Estimates from a network trained on simulations for real and hypothetical materials (not calculations)

Calculations on RuAl(110) on TiO2-ended SrTiO3(001) with ML-r2SCAN+rVV10 with HSE06 band edges yield an Ec − EF at the interface of 0.33 eV. Calculations on PdSb/ZnO(000-1) with ML-r2SCAN with HSE06 band edges (remark: this method failed a lab check) yield an Ec − EF at the interface of 0.67 eV. With ML-r2SCAN+rVV10 with HSE06 band edges, we obtain for TiN(001) on baddeleyite-type HfO2(001) an Ec − EF at the interface of 1.23 eV. Calculations on MoTe2 monolayer on a NbC(100) electrode with ML-r2SCAN+rVV10 with HSE06 band edges (remark: this method failed a lab check) yield an Ec − EF at the interface of 0.25 eV. Calculations on Zr3Au/SiGe(110) with ML-r2SCAN with HSE06 band edges (remark: this method failed a lab check) yield an Ec − EF at the interface of 0.54 eV. With ML-r2SCAN, we obtain for Sr2Ir2In3Sn (space group Cm) a bulk modulus of 62 GPa. With ML-r2SCAN+rVV10, we obtain for Pb(001) on Ta-ended tungsten carbide-type TaN(10−11) (remark: this method failed a lab check) a work of separation of 2.23 J/m2. With ML-r2SCAN+rVV10 with HSE06 band edges, we obtain for the tetragonal ThOSe(001)/trigonal Tm2O2S(01-11) interface (remark: 4f levels left out) a valence band offset of ThOSe with respect to Tm2O2S of 0.44 eV.